Learned estimates of DFT results for real and hypothetical materials.

[ML-GGA-PBEsol] PtAgV [P4/nmm]: estimated energy gap = 0.0 eV
[ML-r²SCAN+rVV10] Mg2Na2Si2O7 [P-43m]: ΔEf = -2.8 eV/atom